ML-r²SCAN with HSE06 band edges predicts that S on P's site in Ca2CuZn2P3 (space group P63/mmc) (in the growth that favours it most) (remark: further charges may be stable) has a formation energy with Fermi level in mid gap of 1.69 eV.

ML-r²SCAN with HSE06 band edges gives P on S's site in RbPt2S3 (space group R-3m) (in the growth that favours it most) (remark: further charges may be stable) a formation energy with Fermi level in mid gap of 1.29 eV.

ML-r²SCAN+rVV10 with HSE06 band edges gives Mg on Al's site in CdAl2Te4 (space group I-4) (in the growth that favours it most) (remark: further charges may be stable) a formation energy with Fermi level in mid gap of 0.17 eV.

ML-r²SCAN with HSE06 band edges gives Be_Ga in ordered Ga0.875Al0.125As (space group F-43m) (defect formation energy minimized over growth conditions) (remark: further charges may be stable) a formation energy with Fermi level in mid gap of -0.12 eV.

an ML model of the study of a defect (r²SCAN, against HSE06's band edges) gives H_i in Tm2SiO5 (thulium oxyorthosilicate) (space group P2_1/c) (remark: further charges may be stable) a defect's formation energy in mid-gap, under the growth that favours it of 1.27 eV.

an ML model of the study of a defect (r²SCAN, against HSE06's band edges) gives interstitial Na in In3AlO6 (space group R-3) (remark: further charges may be stable) a defect's formation energy in mid-gap, under the growth that favours it of 1.22 eV.

an ML model of the study of a defect (r²SCAN, against HSE06's band edges, with one trapped carrier's self-interaction removed) gives Sn_In in AlIn3S5Se (space group P3_1) (remark: further charges may be stable) a defect's formation energy in mid-gap, under the growth that favours it of 0.28 eV.

an ML model of the study of a defect (r²SCAN, against HSE06's band edges) gives Ga_Si in As12BaP4Si8Sr7 (space group Cm) (remark: further charges may be stable) a defect's formation energy in mid-gap, under the growth that favours it of 0.19 eV.

ML-r²SCAN+rVV10 with HSE06 band edges predicts that interstitial Rb in Rb2Cd2Cl3F3 (space group Pmn21) (in the growth that favours it most) (remark: further charges may be stable) has a formation energy with Fermi level in mid gap of 1.00 eV.

an ML model of the study of a defect (r²SCAN, against HSE06's band edges, with one trapped carrier's self-interaction removed) predicts that Cu on Be's site in BeS (space group Fm-3m) (remark: further charges may be stable) has a defect's formation energy in mid-gap, under the growth that favours it of 0.10 eV.

an ML model of the study of a defect (r²SCAN, against HSE06's band edges) predicts that interstitial H in BAs (space group P42/mnm) (remark: further charges may be stable) has a defect's formation energy in mid-gap, under the growth that favours it of 2.28 eV.

ML-r²SCAN with HSE06 band edges gives As on Te's site in Sr2TeF2 (space group I4/mmm) (in the growth that favours it most) (remark: further charges may be stable) a formation energy with Fermi level in mid gap of 0.26 eV.

ML-r²SCAN+rVV10 with HSE06 band edges predicts that Sm_i in KS2Sm (space group R-3m) (defect formation energy minimized over growth conditions) (remark: further charges may be stable) has a formation energy with Fermi level in mid gap of 1.18 eV.

ML-r²SCAN with HSE06 band edges predicts that N_P in CrP2 (chromium diphosphide) (space group P6_222) (defect formation energy minimized over growth conditions) (remark: further charges may be stable) has a formation energy with Fermi level in mid gap of 2.81 eV.

ML-r²SCAN with HSE06 band edges gives interstitial F in GaAlAs2 (space group R3m) (in the growth that favours it most) (remark: further charges may be stable) a formation energy with Fermi level in mid gap of 1.70 eV.

ML-r²SCAN with HSE06 band edges gives Ge_P in IrPTe (space group Pbca) (defect formation energy minimized over growth conditions) (remark: further charges may be stable) a formation energy with Fermi level in mid gap of 0.33 eV.

an ML model of the study of a defect (r²SCAN, against HSE06's band edges) predicts that H_i in AlInO3 (space group R3c) (remark: further charges may be stable) has a defect's formation energy in mid-gap, under the growth that favours it of 0.44 eV.

ML-r²SCAN with HSE06 band edges predicts that Li_Hg in BeHg4Se8Zn3 (space group P-4) (defect formation energy minimized over growth conditions) (remark: further charges may be stable) has a formation energy with Fermi level in mid gap of 0.11 eV.

ML-r²SCAN+rVV10 with HSE06 band edges predicts that O vacancy in V6O13(TeO3)2 (space group P63/m) (in the growth that favours it most) (remark: further charges may be stable) has a formation energy with Fermi level in mid gap of 0.43 eV.

ML-r²SCAN with HSE06 band edges gives Sr on Hg's site in SrCa3HgAsF7 (space group P4/nmm) (in the growth that favours it most) (remark: further charges may be stable) a formation energy with Fermi level in mid gap of 1.26 eV.

ML-r²SCAN with HSE06 band edges predicts that Au_Pd in Hf15O32Pd (space group P1) (defect formation energy minimized over growth conditions) (remark: further charges may be stable) has a formation energy with Fermi level in mid gap of 1.55 eV.

an ML model of the study of a defect (r²SCAN, against HSE06's band edges) predicts that H_i in AgAlHg2Te4 (space group I-42m) (remark: further charges may be stable) has a defect's formation energy in mid-gap, under the growth that favours it of 1.39 eV.

ML-r²SCAN with HSE06 band edges gives O_i in K4O4Pb (space group P-1) (defect formation energy minimized over growth conditions) (remark: further charges may be stable) a formation energy with Fermi level in mid gap of 1.40 eV.

an ML model of the study of a defect (r²SCAN+rVV10, against HSE06's band edges, with one trapped carrier's self-interaction removed) predicts that P_S in CdKS2SeY (space group R3m) (remark: further charges may be stable) has a defect's formation energy in mid-gap, under the growth that favours it of 0.91 eV.

ML-r²SCAN with HSE06 band edges gives Ni_In in Cu3GaIn2Se6 (space group C2) (defect formation energy minimized over growth conditions) (remark: further charges may be stable) a formation energy with Fermi level in mid gap of 0.44 eV.

an ML model of the study of a defect (r²SCAN, against HSE06's band edges) gives Sb_W in Bi2WO6 (bismuth tungstate) (space group Pca2_1) (remark: further charges may be stable) a defect's formation energy in mid-gap, under the growth that favours it of 0.17 eV.

ML-r²SCAN+rVV10 with HSE06 band edges predicts that V_As in As2Be2Sr (space group Pnma) (defect formation energy minimized over growth conditions) (remark: further charges may be stable) has a formation energy with Fermi level in mid gap of 2.16 eV.

ML-r²SCAN with HSE06 band edges gives Pd on Ga's site in GaAl2N3 (space group Cc) (in the growth that favours it most) (remark: further charges may be stable) a formation energy with Fermi level in mid gap of 6.21 eV.

an ML model of the study of a defect (r²SCAN+rVV10, against HSE06's band edges) predicts that H_i in BCuS2 (space group P2_1/c) (remark: further charges may be stable) has a defect's formation energy in mid-gap, under the growth that favours it of 1.21 eV.

ML-r²SCAN with HSE06 band edges gives B_i in B3FeN4 (space group P-43m) (defect formation energy minimized over growth conditions) (remark: further charges may be stable) a formation energy with Fermi level in mid gap of 5.80 eV.

ML-r²SCAN with HSE06 band edges predicts that Te_Se in BeSe7TeZn7 (space group P3m1) (defect formation energy minimized over growth conditions) (remark: further charges may be stable) has a formation energy with Fermi level in mid gap of -0.01 eV.

ML-r²SCAN+rVV10 with HSE06 band edges gives Se_In in In2Mg3Se6 (space group R3) (defect formation energy minimized over growth conditions) (remark: further charges may be stable) a formation energy with Fermi level in mid gap of 1.64 eV.